Q: What does ML-r²SCAN+rVV10 give for the (1 0 0) facet of UCl3F (C2/m)?
A: The ionization potential is 6.6 eV.

Q: What does ML-r²SCAN+U give for the (1 1 1) facet of Cr3InO6 (chromium indium oxide) (Ibca)?
A: The ionization potential is 5.2 eV.

Q: What does ML-r²SCAN+rVV10 give for the (1 0 1) facet of CdBiO2At (P21/m)?
A: The ionization potential is 5.5 eV.

Q: What does ML-r2SCAN give for the (1 0 3) facet of BaCoO2 (barium cobalt oxide) (P4/mmm)?
A: The ionization potential is 3.0 eV.

Task: estimate the ML-r2SCAN result for the (0 1 0) facet of K3SbS4 (potassium thioantimonate) (Pnma).
Answer: ionization potential 4.5 eV

Q: What does ML-r2SCAN give for the (1 0 2) facet of TaCo2LaBa2O8 (P4/mmm)?
A: The ionization potential is 3.8 eV.

Task: estimate the ML-r²SCAN+rVV10 result for the (0 0 1) facet of In3GeI5 (P212121).
Answer: ionization potential 5.4 eV

Q: What does ML-r²SCAN+rVV10 give for the (1 1 1) facet of Na2SnBr6 (sodium tin bromide) (Fm-3m)?
A: The ionization potential is 7.1 eV.

Task: estimate the ML-r²SCAN+rVV10 result for the (3 1 0) facet of CdK2HBr5 (Cmc21).
Answer: ionization potential 6.6 eV

Task: estimate the ML-r2SCAN result for the (11-20) facet of Ga4MgSb4Te (R3m).
Answer: ionization potential 4.9 eV

Task: estimate the ML-r²SCAN+rVV10 result for the (010) surface of RaMgSnO4 (Pmc21).
Answer: ionization potential 4.8 eV

Q: What does ML-r2SCAN give for the (0 0 1) facet of MoScTlSeS3 (P21/m)?
A: The ionization potential is 4.1 eV.

Q: What does ML-r2SCAN give for the (111) surface of CaBr2 (Fm-3m)?
A: The ionization potential is 7.3 eV.

Q: What does ML-r²SCAN+rVV10 give for the (1 1 0) facet of MgThN2 (magnesium thorium nitride) (I-42d)?
A: The ionization potential is 3.4 eV.

Task: estimate the ML-r²SCAN+rVV10 result for the (2 1 1) facet of Ce2Y2O7 (cerium yttrium oxide) (Fd-3m).
Answer: ionization potential 5.1 eV

Task: estimate the ML-r²SCAN+rVV10 result for the (0 0 1) facet of GeLiS (Pbca).
Answer: ionization potential 4.5 eV

Task: estimate the ML-r2SCAN result for the (01-12) facet of ZnRh2SnO6 (zinc rhodium tin oxide) (R3).
Answer: ionization potential 5.2 eV

Task: estimate the ML-r²SCAN+rVV10 result for the (0 0 1) facet of C12H13CdNO6S2 (P21).
Answer: ionization potential 5.9 eV

Q: What does ML-r2SCAN give for the (0 1 0) facet of LiTl3H8C8O12 (P-1)?
A: The ionization potential is 6.0 eV.

Q: What does ML-r2SCAN give for the (0001) facet of Bi7Te10I (P3m1)?
A: The ionization potential is 5.7 eV.

Q: What does ML-r2SCAN give for the (1 1 0) facet of Ca2ScGaO5 (calcium scandium gallium oxide) (Ima2)?
A: The ionization potential is 4.9 eV.

Task: estimate the ML-r²SCAN+rVV10 result for the (0 1 0) facet of Rb5ReO6 (rubidium rhenium oxide) (C2/m).
Answer: ionization potential 3.0 eV

Q: What does ML-r²SCAN+rVV10 give for the (010) surface of In2Te3 (Cc)?
A: The ionization potential is 5.2 eV.

Task: estimate the ML-r2SCAN result for the (1 1 2) facet of K2CdSnO4 (potassium cadmium tin oxide) (I-4).
Answer: ionization potential 4.5 eV

Task: estimate the ML-PBEsol result for the (0 1 0) facet of CrCsP2O7 (P21/c).
Answer: ionization potential 5.3 eV

Task: estimate the ML-r²SCAN+rVV10 result for the (3 0 -1) facet of NdY3S6 (neodymium yttrium sulfide) (P21/m) (remark: 4f levels left out).
Answer: ionization potential 6.2 eV

Q: What does ML-r²SCAN+U give for the (110) surface of K2TlMoF6 (P21/c)?
A: The ionization potential is 4.9 eV.

Task: estimate the ML-r²SCAN+rVV10 result for the (0 1 0) facet of MgHg2Te3 (magnesium mercury telluride) (Imm2).
Answer: ionization potential 5.6 eV

Q: What does ML-r²SCAN+rVV10 give for the (0001) surface of Sr(NO2)F3 (P63/m)?
A: The ionization potential is 7.8 eV.

Q: What does ML-r²SCAN+rVV10 give for the (20-1) surface of RbK5Br6 (C2/m)?
A: The ionization potential is 6.1 eV.

Task: estimate the ML-r2SCAN result for the (0 1 0) facet of Sc2CaS4 (scandium calcium sulfide) (Pnma).
Answer: ionization potential 5.9 eV

Task: estimate the ML-r2SCAN result for the (0 0 1) facet of Ca4Sb2O (I4/mmm).
Answer: ionization potential 3.8 eV